We used a machine-learned model to estimate what the named method would give for every value below; these are not calculations or measurements. Some random noise has been added.

What does ML-predicted HSE give for the binding energy (positive if they attract) (between neutral defects) of Cu on Si's site next to interstitial Mn in diamond cubic Si (Fd-3m)? 2.25 eV.
In ML-predicted HSE, the binding energy of the complex for neutral pair from neutral constituents (positive = bound) associated with Ge on Si's site next to interstitial Sc in diamond cubic Si (Fd-3m) is about 0.3 eV.
System: an interstitial Mn atom in the interfacial region of a-SiO₁.₂₂N₀.₅₂/Si(001) (remark: an idealized interface; a learned potential made the glass); functional: ML-predicted r²SCAN; segregation energy (negative when the best interface site is more stable than a site inside the semiconductor): -0.5 eV.
The ML-predicted HSE data give the association energy (neutral pair from neutral constituents, isolated defects minus complex) for N_O-Ag_Si in zircon (ZrSiO4) as 0.71 eV.
The ML-predicted r²SCAN+rVV10 number for the separation energy per unit area (after relaxation, impurity kept on the side that minimizes the energy) of an interface holding 4.8 F atoms per square nanometre between W(110) and ZrC(110) (remark: this method has passed no lab check, and failed one on pairs that react) is about 3.45 J/m2.
Going by ML-predicted HSE, the E_bind (positive = bound) for neutral defects for the rhenium–nickel complex (Re_Zn–Ni_i) in B4 zinc oxide should be 1.4 eV.
This section concerns a vacancy of Mg next to Sn on Mg's site in MgO (Fm-3m), whose E_bind (neutral defects, positive if bound) in ML-predicted HSE is 5.83 eV.
Using ML-predicted HSE, we find that the binding energy (positive if they attract) (between neutral defects) for an Al substitutional neighboring a Ga substitutional in Ge is -0.6 eV.
Checked the ML-predicted r²SCAN segregation energy (final minus initial energy as the dopant leaves the semiconductor interior for the best interface site) for interstitial H located at the Ge(001)/Sr boundary (remark: an idealized interface) and got about -2.22 eV.
Using ML-predicted HSE, we find that the binding energy (positive if they attract) (between neutral defects) for the Ga<sub>In</sub>–W<sub>i</sub> center in ZB InP is about 0.47 eV.
